Surrogate-model predictions

tetragonal TiGa₃(101) on orthorhombic Mo₂C(101) was studied in estimated r²SCAN+rVV10, where its W_sep equals 3.95 J/m^2.
Within estimated r²SCAN+rVV10, the interface between Hf(0001) and zinc blende-type BN(110) (remark: this method failed its lab check) is found to have a W_sep of 2.8 J/m^2.